# Machine-learning estimates for known or invented materials (not calculations)

crystal & symmetry & system & theory & remark & result \\
\hline
β-(Al0.25Ga0.75)2O3/β-Al0.75In0.5Ga0.75O3 interface grown on β-Al0.5Ga1.5O3(−201) & - & - & an ML model of a dielectric-dependent hybrid+SOC & this method failed a lab check & barrier height for electrons going from β-Al0.5Ga1.5O3 to β-Al0.75In0.5Ga0.75O3 -0.2 eV \\
orthorhombic In3Pd2RhZr2Hf & Amm2 & - & ML-r²SCAN & - & estimated energy band gap 0.0 eV \\
a-As7Se55S38 & - & - & ML-r2SCAN with HSE06's shift & a learned potential made the glass; this method failed a lab check & estimated Eg (Tauc) 1.8 eV \\
triclinic Tl2Nb4O19Se4 & P-1 & - & ML-r²SCAN & - & elastic shear modulus 25 GPa \\
TiAlV3O6 & P21 & at 300 K & ML-r2SCAN+U & - & isotopically pure κph 16 W/(m·K) \\
Ag2Ni2PtO6 & Ama2 & - & ML-r2SCAN+U & - & K0 135 GPa \\
In0.25Ga0.75P0.375Sb0.625/AlP0.3125Sb0.6875 on InP0.9375Sb0.0625(110) & - & - & ML-HSE06+SOC & this method failed a lab check & barrier height for electrons going from In0.25Ga0.75P0.375Sb0.625 to AlP0.3125Sb0.6875 0.2 eV \\
monoclinic magnesium metavanadate & C2/m & - & ML-r2SCAN+U & - & mh* 3 m₀ \\